These calculated values have been blurred a little, so none is exact

{"formula": "baddeleyite-type HfO2", "case": "substitutional Sc on the Hf sublattice paired with substitutional Ti on the Hf sublattice", "xc": "approximate HSE06", "binding energy in the neutral charge state [eV]": 0.03}